Estimated by a model fitted to DFT

At the ML-estimated r2SCAN+rVV10 level, cubic CuI(100)/InN(11-20) shows a work of separation of 0.99 J/m².
At the ML-estimated r2SCAN+rVV10 level, SrTl(110)/ZnSe(110) (remark: this method failed a lab check: work of separation) shows a work of separation of 1.07 J/m².
At the ML-estimated r2SCAN+rVV10 level, YOF(01-12)/hexagonal BN(0001) shows a work of separation of 0.34 J/m².
According to ML-estimated r2SCAN+rVV10, Pbcn AlTaO4(010) on Pmn21 Te2SO7(010) has a work of separation of 0.3 J/m².
According to ML-estimated r2SCAN+rVV10, Ta(110) on top of NiSi2(111) (remark: this method has passed no lab check, and failed one on pairs that react) has a work of separation of 3.84 J/m².
At the ML-estimated r2SCAN+rVV10 level, Fd-3m SrPd2(110) on Fm-3m Al(100) shows a work of separation of 2.93 J/m².
At the ML-estimated r2SCAN+rVV10 level, cubic CsPbBr3(100)/ZnRh2O4(100) shows a work of separation of 1.07 J/m².
According to ML-estimated r2SCAN+rVV10, Fm-3m TiC(100) on P63/mmc Tm(0001) has a work of separation of 3.07 J/m².
At the ML-estimated r2SCAN+rVV10 level, P63/mmc Hf(10-10) on P63mc ZnO(10-10) (remark: this method failed a lab check: work of separation) shows a work of separation of 3.8 J/m².
According to ML-estimated r2SCAN+rVV10, I4/mmm ZrH2(101) on P4/nmm SmSF(001) (remark: this method failed a lab check: work of separation) has a work of separation of 1.37 J/m².
At the ML-estimated r2SCAN+rVV10 level, LaSeF(10-12)/WS2(0001) shows a work of separation of 0.42 J/m².
At the ML-estimated r2SCAN+rVV10 level, Cr3Si(110)/Ti2InN(10-10) shows a work of separation of 3.5 J/m².
At the ML-estimated r2SCAN+rVV10 level, Li(110)/LaPb3(100) shows a work of separation of 1.4 J/m².
At the ML-estimated r2SCAN+rVV10 level, Ag2F(01-11)/BaCu2O2(101) (remark: this method failed a lab check: work of separation) shows a work of separation of 0.93 J/m².
At the ML-estimated r2SCAN+rVV10 level, K2MgH4(001)/PbTe(100) shows a work of separation of 0.26 J/m².
According to ML-estimated r2SCAN+rVV10, LaSn3(100)/ZnSiN2(100) (remark: this method failed a lab check: work of separation) has a work of separation of 2.09 J/m².